Properties predicted by machine learning:

Crystal  Method  Remark  Energy per unit area required to separate the layers [J m-2]
VMnS$_{4}$ in bilayer form  ML-r2SCAN+rVV10  this method failed a lab check  0.348